Surrogate-model predictions for known or invented materials.

* Sr₃ZrTi₂Ga₃Cu₃ in R3, no. 146: ML-r2SCAN bulk modulus B_0 56 GPa
* Pb₀.₅Sr₀.₅TiO₃/Bi₀.₅La₀.₅LuO₃ heterojunction on a (001) GdScO₃ substrate: an ML model of a dielectric-dependent hybrid + spin-orbit coupling (remark: this method failed a lab check) CBO (La₀.₅Bi₀.₅LuO₃ − Sr₀.₅Pb₀.₅TiO₃) 1.28 eV
* LaLuO3/SrHfO3 on AgNbO3(001): an ML model of a dielectric-dependent hybrid + spin-orbit coupling (remark: this method failed a lab check) CBO (SrHfO₃ − LaLuO₃) -1.13 eV
* (221)-oriented perovskite-type ErRh₃B surface: ML-PBEsol work function φ 4.34 eV
* Fm3̄m Cu(111)/I4₁/amd CaCrO₄(100): ML-r2SCAN+rVV10 with HSE06 band edges (remark: this method failed a lab check) n-type barrier height 0.28 eV
* Nb₂W₂O₁₁ in P1, no. 1: ML-r2SCAN+rVV10 hole effective mass m_h* 4.0 m_0
* RbTi3N2 in Amm2, (010) surface: an ML model of the study of adsorption in HSE06+D4 (starting from r2SCAN's structures) HSE06-D4 E_ad of O -1.65 eV
* (010)-oriented HfTi₂N₃ surface in Cmcm, no. 63: ML-r2SCAN specific surface energy 1.47 J/m2
* ScNiGa₂/ZnTe(001) interface: ML-r2SCAN with HSE06 band edges (remark: this method failed a lab check) n-type barrier height 1.00 eV
* Ca2Cu4GaSi3 in P-4m2: ML-r2SCAN formation energy -0.37 eV atom⁻¹
* crystalline MoYN₂/amorphous Al₂O₃ interface, with 7 interfacial O atoms per nm²: ML-r2SCAN (remark: a learned potential made the glass) unrelaxed W_ad 3.14 J/m2
* bilayer black phosphorus: ML-r2SCAN+rVV10 (remark: this method failed a lab check) reversible work of separation per unit interface area 0.374 J/m2